None of the values below was calculated or measured; each is a machine-learned estimate of what the named method would yield. Some random noise has been added.

This section concerns an extra Pd atom between lattice sites and an interstitial Pt atom in adjacent positions in the fluorite CaF2 lattice, whose neutral-state binding energy in ML-predicted HSE06 is about 2.0 eV.
In this work, the defect binding energy (pair and separate parts all uncharged, positive means bound) for a pair of adjacent defects in SiGe, ordered as zinc blende (the real alloy is random) comprising Na substituting for Si and a single Pd interstitial at the ML-predicted HSE06 level is 2.4 eV.
Using ML-predicted HSE06, we find that the neutral binding energy (referenced to the two isolated neutral defects, positive if pairing is favoured) for the Ti vacancy with one La atom in place of a host Ti atom as its nearest neighbour in rutile TiO2 is 1.4 eV.
For reference, the ML-predicted r2SCAN best-site segregation energy for interstitial Hf at the plane of contact between Pt2Ge and Si(111) (remark: an idealized interface) is about -2.7 eV.
The short answer is that the ML-predicted r2SCAN bulk-to-interface transfer energy (dopant energy at the best interface site minus that in the semiconductor) for one Al atom in an interstitial position at an interface site in the ScNi5/SiGe(110) stack (remark: an idealized interface) is about -3.01 eV.
Estimated binding energy (drop in energy from two distant neutral defects to one neutral pair) for the F_O substitutional defect directly beside F substituting for O in rock-salt MgO (ML-predicted HSE06): 0.3 eV.
The ML-predicted r2SCAN prediction for the dopant segregation energy (best interface site relative to the semiconductor interior, negative if the interface is preferred) of one C atom in place of a host Ge atom at an interface site in the C49-TiSi2 (C49)/Ge(110) stack (remark: an idealized interface) is -1.5 eV.
